Estimates for ideal, clean interfaces

crystal & method & remark & work of separation [J/m^2] \\
\hline
SnTe(110) (Fm$\bar{3}$m) with a Hf$_{5}$Te$_{4}$(110) (I4/m) overlayer & estimated r²SCAN+rVV10 & this method failed a lab check: work of separation & 0.66 \\
TiSi-terminated Ti$_{5}$Si$_{3}$(10$\bar{1}$1) covered by Ce(001) & estimated r²SCAN+rVV10 & this method has passed no lab check, and failed one on pairs that react & 2.91 \\
Co$_{3}$O$_{4}$(100) (Fd$\bar{3}$m) with a SrO(100) (Fm$\bar{3}$m) overlayer & estimated r²SCAN+rVV10 & - & 1.74 \\
HfO$_{2}$(10$\bar{1}$) (P2$_{1}$/c) with a NiGe(001) (Pnma) overlayer & estimated r²SCAN+rVV10 & this method failed a lab check: work of separation & 1.26 \\
Im-3m Fe(100) on P-3m1 Ba3MgNb2O9(0001) & estimated r²SCAN+rVV10 & this method failed a lab check: work of separation & 0.96 \\
Fm-3m PbSe(100) on Pmn21 Cu2ZnSiS4(010) & estimated r²SCAN+rVV10 & - & 0.36 \\
SrZrO$_{3}$(001) (Pnma) with a ZrOS(110) (P2$_{1}$3) overlayer & estimated r²SCAN+rVV10 & - & 1.89 \\
Fd-3m C(111) on I41/amd ZrSiO4(100) & estimated r²SCAN+rVV10 & - & 1.73 \\
P42/ncm AuBr(001) on P-1 HfZrO4(101) [baddeleyite (-101)] & estimated r²SCAN+rVV10 & - & 0.31 \\
ThO$_{2}$(110) (Fm$\bar{3}$m) with a Zr(0001) (P6$_{3}$/mmc) overlayer & estimated r²SCAN+rVV10 & this method failed a lab check: work of separation & 1.55 \\
Bi₂Ir₂O₇(110) [Fd3̄m]/K₂PtCl₄(201) [P4/mmm] stack & estimated r²SCAN+rVV10 & this method failed a lab check: work of separation & 0.84 \\
P63/mmc Ti(10-10) on Pm-3m Ca3PN(110) & estimated r²SCAN+rVV10 & this method failed a lab check: work of separation & 1.95 \\
YRh$_{2}$(111) (Fd$\bar{3}$m) with a FePt(001) (P4/mmm) overlayer & estimated r²SCAN+rVV10 & - & 3.63 \\
AuSn(10$\bar{1}$1) (P6$_{3}$/mmc) with a NiS(11$\bar{2}$0) (R3m) overlayer & estimated r²SCAN+rVV10 & - & 1.1 \\
Ga$_{2}$O$_{3}$(01$\bar{1}$2) (R$\bar{3}$c) with a NdPt$_{2}$(110) (Fd$\bar{3}$m) overlayer & estimated r²SCAN+rVV10 & this method failed a lab check: work of separation & 2.11 \\
TaN(10$\bar{1}$0) (P$\bar{6}$2m) with a SiTe$_{2}$(0001) (P$\bar{3}$m1) overlayer & estimated r²SCAN+rVV10 & - & 2.31 \\
Ga$_{2}$AsP(100) (P$\bar{4}$m2) [zincblende (110)] with an Al(100) (Fm$\bar{3}$m) overlayer & estimated r²SCAN+rVV10 & this method failed a lab check: work of separation & 1.3 \\
SrO$_{2}$(001) (I4/mmm) with a TbHg(110) (Pm$\bar{3}$m) overlayer & estimated r²SCAN+rVV10 & this method failed a lab check: work of separation & 4.19 \\
SrZnO$_{2}$(001) (Pnma) with a PaN(111) (Fm$\bar{3}$m) overlayer & estimated r²SCAN+rVV10 & this method failed a lab check: work of separation & 3.96 \\
YBO$_{3}$(100) (Cmcm) with a ThGe(100) (Fm$\bar{3}$m) overlayer & estimated r²SCAN+rVV10 & this method failed a lab check: work of separation & 1.17 \\
I41md NbP(101) on P3121 BiPO4(0001) & estimated r²SCAN+rVV10 & this method failed a lab check: work of separation & 1.2 \\
GeTe(110) (Fm$\bar{3}$m) with an YbHg(110) (Pm$\bar{3}$m) overlayer & estimated r²SCAN+rVV10 & this method failed a lab check: work of separation & 1.44 \\
MoB(112) covered by Pb(001) & estimated r²SCAN+rVV10 & this method has passed no lab check, and failed one on pairs that react & 1.71 \\
Bi$_{2}$SiO$_{5}$(110) (Cmc2$_{1}$) with a LuS(100) (Fm$\bar{3}$m) overlayer & estimated r²SCAN+rVV10 & this method failed a lab check: work of separation & 1.73 \\